Surrogate-model predictions

Q: What does surrogate r²SCAN+rVV10 give for Pm-3m Sc3InN(110) on I4/mmm VNi3(112)?
A: The work of separation is 2.88 J/m².